Estimates for ideal, clean interfaces

ML-estimated r²SCAN+rVV10 run on Hf3AlN (001) grown on Cs (100) finished: ideal work of separation = 0.66 J m⁻²
ML-estimated r²SCAN+rVV10 run on Fm-3m Ag(111) on F-43m CuI(111)B (remark: this method failed a lab check: work of separation) finished: ideal work of separation = 0.57 J m⁻²
ML-estimated r²SCAN+rVV10 run on Ni3P (101) grown on CuAu (101) finished: ideal work of separation = 2.72 J m⁻²
ML-estimated r²SCAN+rVV10 run on Ti2C (111) grown on YNi2 (111) finished: ideal work of separation = 3.71 J m⁻²
ML-estimated r²SCAN+rVV10 run on hexagonal La (0001) grown on TaIr3 (100) finished: ideal work of separation = 4.22 J m⁻²
ML-estimated r²SCAN+rVV10 run on Pb(001) on TeO2(101) (paratellurite structure) (remark: this method failed a lab check: a work of adhesion's change between two substrates) finished: ideal work of separation = 0.37 J m⁻²
ML-estimated r²SCAN+rVV10 run on RbBr (110) grown on PbZrO3 (100) finished: ideal work of separation = 0.42 J m⁻²
ML-estimated r²SCAN+rVV10 run on BaSnO3 (100) grown on GaSb (100) finished: ideal work of separation = 1.71 J m⁻²
ML-estimated r²SCAN+rVV10 run on LaPd3 (100) grown on KDyS2 (0001) (remark: this method failed a lab check: work of separation) finished: ideal work of separation = 0.47 J m⁻²
ML-estimated r²SCAN+rVV10 run on PdCu3 (100) grown on ZnAl2S4 (100) (remark: this method failed a lab check: work of separation) finished: ideal work of separation = 1.45 J m⁻²
ML-estimated r²SCAN+rVV10 run on rhombohedral Ga2O3 (01-12) grown on MgTi2O5 (110) finished: ideal work of separation = 1.28 J m⁻²
ML-estimated r²SCAN+rVV10 run on Cmcm Y3Ge4(001) on P-43m Cu3TaSe4(110) (remark: this method failed a lab check: work of separation) finished: ideal work of separation = 1.07 J m⁻²